# Properties predicted by machine learning for known or invented materials (not calculations)

Compound & Symmetry & Case & Theory & Remark & Result \\
\hline
MgSc2Ge & #123 & - & ML-DFT-r2SCAN & - & predicted energy gap 0.00 eV \\
C10H12ClNO2 & #2 & - & ML-DFT-HSE06 & - & predicted energy gap 4.00 eV \\
Ba0.5Pb0.5Zr0.25Ti0.75O3/NaSbO3 heterojunction, strained to LaGaO3 (001) & - & - & an ML model of a dielectric-dependent hybrid + spin-orbit coupling & this method failed a lab check & valence band offset (first layer relative to the second layer) 1.78 eV \\
I41/a SrZnF4(001) on Fm-3m CaF2(111), fit 2 & - & - & ML-r²SCAN+rVV10 with HSE06 band edges & - & valence band offset (film relative to the substrate) -0.05 eV \\
graţianite (Bi2MnS4) & - & - & ML-r²SCAN+rVV10 & without LO-TO splitting & highest Γ-point phonon frequency 306 cm-1 \\
ThKRbBr6 & #1 & - & ML-r²SCAN+rVV10 & - & formation energy per atom -2.01 eV atom⁻¹ \\
Ti6O2N & #136 & - & ML-DFT-r2SCAN & - & mean linear CTE at 300 K 6.6 ppm/K \\
AgInSe2O8 & #148 & - & ML-DFT-r2SCAN & - & electronic contribution to the dielectric constant 3.31 \\
GaAs/MgSSe (Se content 93.75%) heterojunction, strained to GaAs (110) & - & - & ML-HSE06 + spin-orbit coupling & this method failed a lab check & valence band offset (first layer relative to the second layer) 1.80 eV \\
nickel monosilicide(102) slab & #62 & - & ML-DFT-r2SCAN & - & work function 4.76 eV \\
amorphous GeSbSeS (atomic ratio Ge:Sb:Se:S = 3:30:14:53) & - & - & ML-r²SCAN+rVV10 & a learned potential made the glass & formation energy E_f -0.14 eV atom⁻¹ \\
CaMg8N6(21-30) slab & #193 & from the bulk band edges & ML-DFT-HSE06 & - & E_vac − E_VBM 4.21 eV \\
zinc silicon phosphide & #12 & substitutional Li on the Zn site, Δμ at the growth limit of lowest defect ΔH_f & ML-r²SCAN with HSE06 band edges & further charges may be stable & defect formation energy E^f for a mid-gap Fermi level 0.52 eV \\
TaWY glass (atomic ratio Ta:W:Y = 58:37:5) & - & - & ML-DFT-r2SCAN & a learned potential made the glass & density 15.80 g/cm^3 \\
Cs2TlZn2F7 & I4/mmm & at 300 K & ML-DFT-r2SCAN & - & isotopically pure κ_ph 1.30 W m⁻¹ K⁻¹ \\
Sc2Cu3Mg8Al6 & R-3m & - & ML-DFT-r2SCAN & - & intrinsic resistivity at 300 K 19.0 uOhm cm \\
Zn6Li6Si3Sb6P4 & #81 & - & ML-DFT-r2SCAN & - & shear modulus G 33.6 GPa \\
GePo & #198 & - & ML-DFT-r2SCAN & - & mean linear CTE at 300 K 20.5 ppm/K \\
GdAsO3(101) slab & #62 & from the bulk band edges & ML-DFT-HSE06 & - & E_vac − E_VBM 5.82 eV \\
CaTiO3/YAlO3 heterojunction, strained to LaAlO3 (001) & - & - & an ML model of a dielectric-dependent hybrid + spin-orbit coupling & this method failed a lab check & conduction band offset (second layer relative to the first layer) 3.02 eV \\
ZnPt3Zr2(11-20) slab & #164 & - & ML-DFT-r2SCAN & - & work function 4.07 eV \\
CdSSe (Se content 81.25%)/In0.25Al0.75As0.3125Sb0.6875 heterojunction, strained to InAs0.3125P0.6875 (110) & - & - & ML-HSE06 + spin-orbit coupling & this method failed a lab check & conduction band offset (second layer relative to the first layer) 1.04 eV \\
Nd11As11Se10 & C2/m & - & ML-r²SCAN+rVV10 & - & formation energy per atom -1.69 eV atom⁻¹ \\
Tl6AtO12(0001) slab & #148 & - & ML-DFT-r2SCAN & - & work function 6.11 eV \\